Surrogate-model predictions

We ran ML-predicted r2SCAN+rVV10 on cubic CuBr (100) deposited on cubic AlP (110) and found that its work of separation is 1.05 J/m². When cubic TaN (100) deposited on rock-salt PaAs (100) is calculated with ML-predicted r2SCAN+rVV10, the work of separation is 1.83 J/m². When C15 ZrW₂ (111) deposited on half-Heusler YPtSb (110) is calculated with ML-predicted r2SCAN+rVV10 (remark: this method failed a lab check: work of separation), the work of separation is 3.1 J/m². When P63mc AlN(11-20) on Fm-3m K2Pt(110) is calculated with ML-predicted r2SCAN+rVV10, the work of separation is 0.82 J/m². We ran ML-predicted r2SCAN+rVV10 on δ-Ni₂Si (001) deposited on trigonal TiSe₂ (0001) and found that its work of separation is 1.13 J/m². We ran ML-predicted r2SCAN+rVV10 on hexagonal La (0001) deposited on hexagonal Ru (10-11) and found that its work of separation is 3.91 J/m². When CoAl (110) on C-terminated W₂C (110) (ζ-Fe2N structure) is calculated with ML-predicted r2SCAN+rVV10 (remark: this method has passed no lab check, and failed one on pairs that react), the work of separation is 3.23 J/m². We ran ML-predicted r2SCAN+rVV10 on cubic LaCd (100) deposited on rhombohedral KYS₂ (10-14) (remark: this method failed a lab check: work of separation) and found that its work of separation is 0.86 J/m². We ran ML-predicted r2SCAN+rVV10 on hexagonal La (0001) deposited on rhombohedral Bi₂Te₂Se (0001) (remark: this method failed a lab check: work of separation) and found that its work of separation is 1.82 J/m². We ran ML-predicted r2SCAN+rVV10 on fcc Al (111) deposited on cubic BAs (100) (remark: this method failed a lab check: work of separation) and found that its work of separation is 1.71 J/m². When P4/mmm CoPt(001) on Pna21 MgSiN2(100) is calculated with ML-predicted r2SCAN+rVV10 (remark: this method failed a lab check: work of separation), the work of separation is 2.65 J/m². We ran ML-predicted r2SCAN+rVV10 on orthorhombic PtSi (100) deposited on fcc Co (100) and found that its work of separation is 3.55 J/m². We ran ML-predicted r2SCAN+rVV10 on cubic ZnSe (100) deposited on orthorhombic BiInO₃ (110) and found that its work of separation is 0.84 J/m². When hexagonal Re (10-10) deposited on hexagonal NbN (10-11) is calculated with ML-predicted r2SCAN+rVV10, the work of separation is 4.62 J/m². When P-3m1 Ag2F(01-11) on Pbcn Mo2C(111) is calculated with ML-predicted r2SCAN+rVV10, the work of separation is 2.8 J/m². We ran ML-predicted r2SCAN+rVV10 on rhombohedral Ti₅Al₂C₃ (0001) deposited on cubic BaNbO₃ (100) and found that its work of separation is 2.69 J/m². When I4/mcm Hf2Si(001) on Fd-3m ZrW2(111) is calculated with ML-predicted r2SCAN+rVV10, the work of separation is 4.72 J/m². We ran ML-predicted r2SCAN+rVV10 on rhombohedral PdCoO₂ (01-15) deposited on rhombohedral KYS₂ (0001) (remark: this method failed a lab check: work of separation) and found that its work of separation is 0.76 J/m². When orthorhombic IrSi (101) deposited on pyrite-type CuS₂ (100) is calculated with ML-predicted r2SCAN+rVV10, the work of separation is 1.34 J/m². We ran ML-predicted r2SCAN+rVV10 on cubic YSe (100) deposited on tetragonal Rb₂CaH₄ (001) (remark: this method failed a lab check: work of separation) and found that its work of separation is 0.31 J/m². We ran ML-predicted r2SCAN+rVV10 on hexagonal Ti (0001) deposited on tetragonal MnIr (112) and found that its work of separation is 5.1 J/m². When tetragonal SnO₂ (100) deposited on β-TeO₃ (01-12) is calculated with ML-predicted r2SCAN+rVV10, the work of separation is 1.66 J/m². When Pnma PtSi(100) on P21/c Ca3WO6(001) is calculated with ML-predicted r2SCAN+rVV10 (remark: this method failed a lab check: work of separation), the work of separation is 2.1 J/m². When Fd-3m MgCu2(111) on Cmcm TaB(001) is calculated with ML-predicted r2SCAN+rVV10, the work of separation is 3.86 J/m².